Properties predicted by machine learning for materials that may not exist.

compound, space group, theory, ideal solar cell efficiency for a 0.5 μm thick absorber with direct absorption only [%]
orthorhombic Ba1 Co2 Ge1 O6, "Pbcm, #57", ML-r2SCAN+U+rVV10 shifted to the HSE06 gap, 0.1